Surrogate-model predictions

{"formula": "AlB2-type YbSi2(11-20) on a cubic GaAs(111)B substrate", "xc": "ML-estimated r2SCAN+rVV10", "remark": "this method failed a lab check: work of separation", "work of separation (WoS) [J/m²]": 1.61}
{"formula": "P63/mmc Nb2AlC(10-10) on R-3m MgCN2(01-12)", "xc": "ML-estimated r2SCAN+rVV10", "remark": "this method failed a lab check: work of separation", "work of separation (WoS) [J/m²]": 0.61}